ZnSe0.375Te0.625/Zn0.5625Mg0.4375S0.75Te0.25 on GaAs(001)
functional: ML-HSE06 + spin-orbit coupling
remark: this method failed a lab check
hole barrier from ZnSe0.375Te0.625 into Zn0.5625Mg0.4375S0.75Te0.25: 0.92 eV

Ti13Cr7Sn2N8 in Pmmn, (101) surface
functional: ML-r2SCAN
E_vac − E_F: 3.74 eV

Rb2Mg2Al2SnTe4Se4 in I-4
functional: ML-r2SCAN+rVV10
κ_L (avg., isotopically pure, 300 K, r2SCAN-BTE): 0.60 W/mK

Cmcm Gd3NbO7(111) deposited on R-3m Bi2Te3(0001)
functional: ML-r2SCAN+rVV10 with HSE06 band edges
remark: 4f levels left out
hole barrier from Gd3NbO7 into Bi2Te3: -1.64 eV

BaMgPt2O6 (11-2) in C2/m
functional: an ML model of the study of adsorption in HSE06+D4 (starting from r2SCAN's structures)
adsorption energy of hydrogen from HSE06 with the D4 dispersion correction: -1.63 eV

amorphous Hf45Lu26Al17Ti12 oxide
functional: ML-r2SCAN+rVV10
remark: a learned potential made the glass
tensile modulus: 136 GPa

NaGd2AgSe2S2O16 in C2/m
functional: ML-r2SCAN
remark: without LO-TO splitting
ω_max(Γ): 1157 1/cm

a-In0.6Ge0.4O1.7/4H-SiC gate stack
functional: ML-r2SCAN with hybrid band edges
remark: a learned potential made the glass; this method failed a lab check
CBO (In0.6Ge0.4O1.7 relative to 4H-SiC): -1.78 eV

monolayer WSi2N4 on VTe2
functional: ML-r2SCAN+rVV10 with HSE06 band edges
remark: this method failed a lab check
electron Schottky barrier: 1.78 eV

ZnAu2 in Fd-3m
functional: ML-PBEsol
bulk resistivity at room temperature: 12.5 μΩ-cm

K2CdF4 (111) in Pbam
functional: ML-r2SCAN
valence band maximum below the vacuum level: 6.42 eV

Sb4S3 in R-3m
functional: ML-PBEsol
bulk modulus B: 35.0 GPa

β-Al1.5In0.25Ga0.25O3/β-AlIn0.5Ga0.5O3 heterojunction, strained to β-Ga2O3 (−201)
functional: an ML model of a dielectric-dependent hybrid + spin-orbit coupling
remark: this method failed a lab check
hole barrier from β-Al1.5In0.25Ga0.25O3 into β-AlIn0.5Ga0.5O3: -0.44 eV

Pd5ZnIn4 in P4/mmm
functional: ML-r2SCAN
ΔH_f: -0.56 eV/atom

Ca2MgAs2 in Cmc21, Cr on Mg's site
functional: ML-HSE06
remark: further charges may be stable
transition level ε(0/1+) measured from the VBM: 0.26 eV

MoSi in contact with a-ZrO2
functional: ML-r2SCAN
remark: a learned potential made the glass; this method failed a lab check
EWF: 4.10 eV

Rb3Nb2WBr18 in C2/c
functional: ML-r2SCAN+U+rVV10
effective mass of holes: 5.8 m_e

NaSbO3/SrZr0.25Hf0.75O3 heterojunction, strained to Ba0.5Sr0.5HfO3 (001)
functional: an ML model of a dielectric-dependent hybrid + spin-orbit coupling
remark: this method failed a lab check
electron barrier from NaSbO3 into SrZr0.25Hf0.75O3: 3.67 eV

ZnSi2S5 in I-42d
functional: ML-r2SCAN+rVV10
predicted bandgap energy: 3.09 eV

K4FeW4O15 in P-3, at 300 K
functional: ML-r2SCAN+U
isotopically pure κ_ph: 0.91 W/mK

calcium pyroniobate (Ca2Nb2O7) in P2/m
functional: ML-PBE0
electronic dielectric constant: 3.87

amorphous Si0.42Na0.4Zr0.18O1.4
functional: ML-r2SCAN+rVV10
remark: a learned potential made the glass
mass density: 2.97 g cm⁻³

Al0.5625Ga0.4375As/Al0.9375Ga0.0625As0.125P0.875 heterojunction, strained to AlP0.875Sb0.125 (001)
functional: ML-HSE06 + spin-orbit coupling
remark: this method failed a lab check
hole barrier from Al0.5625Ga0.4375As into Al0.9375Ga0.0625As0.125P0.875: 0.72 eV

LiRhIn4 in I4/mcm, (312) surface
functional: ML-r2SCAN+rVV10
E_surf: 0.93 J/m²

Al0.875Ga0.125N/In0.125Al0.875N heterojunction, strained to GaN (0001)
functional: ML-HSE06 + spin-orbit coupling
remark: this method failed a lab check
electron barrier from Al0.875Ga0.125N into In0.125Al0.875N: -0.52 eV

Rh(111) bonded to ζ-Fe2N-type Mo2C(110)
functional: ML-r2SCAN+rVV10
remark: this method failed a lab check
separation work: 4.69 J/m²

MgMn4S6 (0001) in R-3m
functional: ML-RPBE
energy of hydrogen adsorption with the revised Perdew–Burke–Ernzerhof (RPBE) functional: 0.04 eV

Rb7Na2ScTe in P-6m2
functional: ML-r2SCAN
bulk modulus B: 8.0 GPa

lanthanum sesquitelluride (La2Te3) in Fddd, La_i diffusion, ion charge: 3, path: the easiest
functional: ML-r2SCAN+rVV10 on a learned potential's paths
barrier height for migration: 1.55 eV

CuAu(101) bonded to TiSi-terminated Mn5Si3-type Ti5Si3(0001)
functional: ML-r2SCAN+rVV10
remark: this method failed a lab check
separation work: 2.92 J/m²

InCrO3 in P-3m1
functional: ML-r2SCAN+U and HSE06
electronic dielectric constant: 4.61

YAl2N3 in Immm
functional: ML-HSE06
predicted bandgap energy: 2.08 eV